Surrogate-model predictions

{"formula": "3C-gallium(III) phosphide", "case": "niobium atom occupying a gallium lattice site complexed with a rhenium atom occupying a gallium lattice site", "xc": "surrogate DFT-HSE06", "binding energy Eb for Fermi energy at the conduction band edge (energy released on pairing) [eV]": 0.2}
{"formula": "4H-silicon carbide", "sg": "P6₃mc", "case": "gold atom occupying a silicon lattice site complexed with a hydrogen interstitial", "xc": "surrogate DFT-HSE06", "binding energy Eb for neutral pair from neutral constituents (energy released on pairing) [eV]": 3.22}
{"formula": "c-silicon", "case": "manganese interstitial complexed with a vanadium interstitial", "xc": "ML-DFT-HSE06", "binding energy Eb for Mnᵢ⁰ + vanadiumᵢ⁺ -> (Mnᵢ-vanadiumᵢ)⁺ (energy released on pairing) [eV]": 1.11}
{"formula": "CuAu-type In₀.₅Ga₀.₅As", "case": "fluorine atom occupying an arsenic lattice site complexed with an iron interstitial, an ordered alloy", "xc": "estimated DFT-HSE06", "binding energy Eb for F_As⁺ + Feᵢ⁺ -> (F_As-Feᵢ)²⁺ (energy released on pairing) [eV]": 0.33}
{"formula": "rutile (titania)", "case": "chlorine atom occupying an oxygen lattice site complexed with a zirconium atom occupying a titanium lattice site", "xc": "ML-predicted DFT-HSE06", "binding energy Eb for Cl_O³⁺ + Zr_Ti⁰ -> (Cl_O-Zr_Ti)³⁺ (energy released on pairing) [eV]": -0.15}
{"formula": "sapphire (aluminium oxide)", "case": "tin atom occupying an aluminum lattice site complexed with an yttrium atom occupying an aluminum lattice site", "xc": "estimated DFT-HSE06", "binding energy Eb for Fermi energy at the conduction band edge (energy released on pairing) [eV]": 0.38}
{"formula": "InGaZnO4", "sg": "P2/m", "case": "Ca on Zn's site next to Sb on In's site, an ordered alloy", "xc": "estimated DFT-HSE06", "binding energy Eb for Fermi energy at the valence band edge (energy released on pairing) [eV]": 0}
{"formula": "wurtzite ZnO", "sg": "P63mc", "case": "Ga on Zn's site next to interstitial N", "xc": "ML-predicted DFT-HSE06", "remark": "shallow levels aren't counted", "charge-state transition level (2+/+) referenced to the VBM [eV]": 0.38}
{"formula": "monoclinic ZrO2", "sg": "P21/c", "case": "Ca on Zr's site next to Hf on Zr's site", "xc": "ML-predicted DFT-HSE06", "remark": "shallow levels aren't counted", "charge-state transition level (0/2-) referenced to the VBM [eV]": 1.26}
{"formula": "monoclinic hafnium dioxide", "sg": "P2₁/c", "case": "niobium atom occupying a hafnium lattice site complexed with a niobium atom occupying a hafnium lattice site", "xc": "ML-DFT-HSE06", "binding energy Eb for Nb_Hf⁻ + Nb_Hf⁰ -> (Nb_Hf-Nb_Hf)⁻ (energy released on pairing) [eV]": 0.2}
{"formula": "wurtzite BeO", "sg": "P63mc", "case": "N on O's site next to Si on O's site", "xc": "surrogate DFT-HSE06", "binding energy Eb for neutral pair from neutral constituents (energy released on pairing) [eV]": 2.48}
{"formula": "w-aluminum nitride", "case": "arsenic atom occupying a nitrogen lattice site complexed with a silicon atom occupying an aluminum lattice site", "xc": "ML-estimated DFT-HSE06", "binding energy Eb for neutral pair from neutral constituents (energy released on pairing) [eV]": 0.48}
{"formula": "wurtzite gallium(III) nitride", "case": "lithium interstitial complexed with interstitial nitrogen", "xc": "surrogate DFT-HSE06", "binding energy Eb for neutral pair from neutral constituents (energy released on pairing) [eV]": 2}
{"formula": "rhombohedral lanthanum aluminum oxide", "sg": "R3̄c", "case": "rhenium atom occupying a lanthanum lattice site complexed with a nickel interstitial", "xc": "surrogate DFT-HSE06", "binding energy Eb for Re_La²⁺ + Niᵢ²⁺ -> (Re_La-Niᵢ)⁴⁺ (energy released on pairing) [eV]": 0.23}
{"formula": "indium sesquioxide", "sg": "Ia3̄", "case": "diffusion of the Na_In-V_In complex, bixbyite, 5- charge state", "xc": "ML-predicted DFT-r2SCAN", "migration barrier [eV]": 1.93}
{"formula": "yttrium aluminum garnet", "sg": "Ia3̄d", "case": "migration of the chromium interstitial, garnet, 3+ charge state", "xc": "estimated DFT-r2SCAN", "migration barrier [eV]": 1.2}
{"formula": "2H-molybdenum(IV) sulfide", "sg": "P6₃/mmc", "case": "titanium atom occupying a molybdenum lattice site complexed with a titanium atom occupying a molybdenum lattice site", "xc": "ML-predicted DFT-HSE06", "remark": "shallow levels aren't counted", "charge-state transition level (2-/3-) referenced to the VBM [eV]": 1.26}
{"formula": "rutile stannic oxide", "sg": "P4₂/mnm", "case": "calcium atom occupying a tin lattice site complexed with a zinc atom occupying a tin lattice site", "xc": "ML-DFT-HSE06", "remark": "shallow levels aren't counted", "charge-state transition level (2-/3-) under the CBM [eV]": 0.77}
{"formula": "ZB indium(III) phosphide", "case": "arsenic atom occupying an indium lattice site complexed with a boron atom occupying an indium lattice site", "xc": "ML-estimated DFT-HSE06", "binding energy Eb for Fermi energy at mid-gap (energy released on pairing) [eV]": 0.08}
{"formula": "fluorite calcium fluoride", "case": "phosphorus atom occupying a fluorine lattice site complexed with a zinc atom occupying a calcium lattice site", "xc": "estimated DFT-HSE06", "binding energy Eb for P_F²⁻ + Zn_Ca⁰ -> (P_F-Zn_Ca)²⁻ (energy released on pairing) [eV]": 1.83}
{"formula": "HfZrO4", "sg": "Pc", "case": "C on Zr's site next to Si on Hf's site, an ordered alloy", "xc": "estimated DFT-HSE06", "binding energy Eb for C_Zr²⁺ + Si_Hf⁺ -> (C_Zr-Si_Hf)³⁺ (energy released on pairing) [eV]": 1.18}
{"formula": "zinc-blende gallium(III) arsenide", "case": "calcium atom occupying a gallium lattice site complexed with a niobium atom occupying a gallium lattice site", "xc": "ML-predicted DFT-HSE06", "remark": "shallow levels aren't counted", "charge-state transition level (0/-) under the CBM [eV]": 0.32}
{"formula": "zinc-blende SiGe", "sg": "F-43m", "case": "Bi on Ge's site next to interstitial Be, an ordered alloy", "xc": "surrogate DFT-HSE06", "binding energy Eb for Fermi energy at the valence band edge (energy released on pairing) [eV]": -0.44}
{"formula": "carbon", "sg": "Fd3̄m", "case": "substitutional aluminum impurity complexed with a nitrogen interstitial", "xc": "ML-estimated DFT-HSE06", "remark": "shallow levels aren't counted", "charge-state transition level (-/2-) referenced to the VBM [eV]": 4.15}
{"formula": "boron nitride", "sg": "F4̄3m", "case": "magnesium atom occupying a boron lattice site complexed with a potassium interstitial", "xc": "ML-predicted DFT-HSE06", "remark": "shallow levels aren't counted", "charge-state transition level (+/0) referenced to the VBM [eV]": 0.29}
{"formula": "cubic boron arsenide", "case": "nitrogen atom occupying an arsenic lattice site complexed with a vacancy on the boron sublattice", "xc": "ML-predicted DFT-HSE06", "remark": "shallow levels aren't counted", "charge-state transition level (-/2-) referenced to the VBM [eV]": 1.05}
{"formula": "β-gallia", "sg": "C2/m", "case": "zirconium atom occupying a gallium lattice site complexed with a beryllium interstitial", "xc": "ML-estimated DFT-HSE06", "remark": "shallow levels aren't counted", "charge-state transition level (3+/+) referenced to the VBM [eV]": 3.6}